Calculated results with some random noise added

germanium dioxide (GeO$_{2}$) (P4$_{2}$/mnm), V$_\text{Ge}$-mediated Ti$_\text{Ge}$ diffusion, rutile, q = -4; approximate r²SCAN; migration energy along [0 0 1] 3.76 eV